Estimates, from a fitted model

For each compound: ML-estimated polycrystalline shear modulus [GPa]; ML-estimated Debye temperature [K]
magnesium nickel chloride (MgNiCl4) 13.4, 244
Yb-Sm-In compound Yb1.3Sm0.7In (Pnma) 22.1, 170
HF5 3.99, 179
Mg5Ge16P10 36.2, 376
Si0.23Ge0.77 55, 401
N6O 4.18, 198
Rh-Os compound RhOs 187, 440
aluminum gallium oxide (Al0.88Ga1.12O3) 112, 709
Fm-3m Ni2Ge 47.6, 331
Sb3.63As0.37 22.9, 204
P-6m2 CSe 4.92, 136
palladium selenide (Pd5Se3) 31.5, 231
BaSiNi4 39.6, 289
HfCS4 11.9, 195
barium strontium sulfide (Ba0.94Sr0.06S) (Fm-3m) 26.4, 241
MgP2O6 52, 616
strontium nickel palladium oxide (SrNiPd3O8) 39.9, 338
Al-V-Fe compound Al1.14V0.86Fe2 136, 634
scandium iron tungsten sulfide (Sc2Fe2WS9) 28.5, 298
calcium titanium sulfide (CaTiS3) 34.4, 369
DyAsSe 48.8, 284
cerium gallium oxide (Ce3GaO) 37.3, 235
Rh2SNi 64, 326
Sr0.08Ca0.92Cl2O4 16.0, 275
Dy2Sr0.75Ba0.25Yb2O7 71, 400
Ce-Pt compound CePt2 62, 223
Li3MgBi3F14 26.2, 302
Al0.8Ni0.2Fe2B2 116, 676
copper mercury gallium telluride (CuHg2GaTe4) 19.1, 169
KZr2As3O12 34.2, 389
BrCl 4.62, 128
strontium cadmium iron arsenide (SrCdFeAs2) 28.9, 230